Crystal, Symmetry, Case, Method, Remark, Formation energy (E_F = E_g/2) [eV]
Al4ZnHgTe8, R-3, "Sb on Te's site, in the growth that favours it most", ML-r2SCAN with HSE06 band edges, further charges may be stable, 1.1
Bi12TiSe20, I23, "Nb on Ti's site, in the growth that favours it most", ML-r2SCAN with HSE06 band edges, further charges may be stable, 0.1